# Estimates from a network trained on simulations (not calculations)

With ML-r2SCAN, we obtain for Cu₂CdSiS₄ (010) [No. 7] a VBM depth below vacuum of 5.27 eV.
With an ML model of a dielectric-dependent hybrid + spin-orbit coupling, we obtain for the interface of β-AlLaO₃ with β-(Al₀.₂₅Ga₀.₇₅)₂O₃ grown on β-Al₀.₇₅Ga₁.₂₅O₃(2̄01) (remark: this method failed a lab check) a valence-band edge of β-AlLaO₃ above that of β-Al₀.₅Ga₁.₅O₃ of 0.17 eV.
With ML-r2SCAN, we obtain for amorphous Fe53Ni12Si21B14 (remark: a learned potential made the glass; the modulus is about 15% above a fully relaxed glass's) a Young modulus of 168 GPa.
With ML-r2SCAN+rVV10 with HSE06 band edges, we obtain for C2/m Ca₃V₂O₈ (100) with an I4̄2d CdGeAs₂ (110) overlayer a valence-band edge of CdGeAs₂ above that of Ca₃V₂O₈ of 3.66 eV.
With ML-r2SCAN+rVV10, we obtain for CsK₃Br₄ [No. 65] a heat of formation of -1.99 eV/atom.
With ML-r2SCAN+rVV10, we obtain for P4/mmm TlAlF₄ (001) deposited on P4/nmm BiOF (001) (remark: this method failed a lab check) a work per unit area to separate the interface into two free surfaces of 0.29 J m-2.
Calculations on NaAl₂AuS₂O₂ [No. 12] with ML-HSE06 yield a predicted band gap Eg of 2.44 eV.
Calculations on B₂O₃ (011̄1) with a Rh (001) overlayer with ML-r2SCAN+rVV10 with HSE06 band edges yield an electron Schottky barrier of 3.62 eV.
Calculations on ZnBeO₂ [No. 122] with ML-r2SCAN yield a hole eff. mass of 1.72 m0.
Calculations on Y₃LaO₆ [No. 148] with ML-HSE06 yield a predicted band gap Eg of 5.65 eV.
With ML-RPBE, we obtain for Co₃Al₂Ge₂ (001) [No. 71] a DFT (RPBE) adsorption energy for H* of -0.05 eV.
With ML-r2SCAN+rVV10, we obtain for P4/nmm ZrSiS(001) on I41/amd Sn(110), fit 2 (remark: this method failed a lab check) a work per unit area to separate the interface into two free surfaces of 0.44 J m-2.